Assume the ML-estimated Debye characteristic temperature of NdBaNiO₄ is 371 K.

Assume the ML-estimated Debye characteristic temperature of YbSn₁₂Os₄ is 212 K.

Assume the ML-estimated Debye characteristic temperature of Lu2Mn is 186 K.

Assume the ML-estimated Debye characteristic temperature of ScNi₃Ru is 451 K.

Assume the ML-estimated Debye characteristic temperature of Ga₃Ni₈Ge₂ is 422 K.

Assume the ML-estimated Debye characteristic temperature of HoMn₆Ni₆ is 340 K.

Assume the ML-estimated Debye characteristic temperature of Tm₆WO₁₂ is 474 K.

Assume the ML-estimated Debye characteristic temperature of Pr₀.₀₈Sm₀.₉₂MgTl is 236 K.

Assume the ML-estimated Debye characteristic temperature of CaNi₂Sb₂ is 218 K.